Calculated results with some random noise added

| Formula | Case | Functional | Remark | Result |
|---|---|---|---|---|
| sapphire (aluminium oxide) | complex formed by a substitutional Ge impurity at the Al site and a substitutional Zr impurity at the Al site | approximate HSE06 | some electrons of Ge_Al–Zr_Al(-3) may be the host's own; some electrons of Ge_Al–Zr_Al(-4) may be the host's own; Ge_Al–Zr_Al(-4) may not be converged; the host may rearrange around Ge_Al–Zr_Al(-4) | ε(3-/4-) − Ev 7.94 eV |
| rhombohedral yttrium oxyfluoride | Be diffusing interstitially, 2+ charge state | approximate r²SCAN | - | E_mig within the (0 0 1) plane 0.13 eV |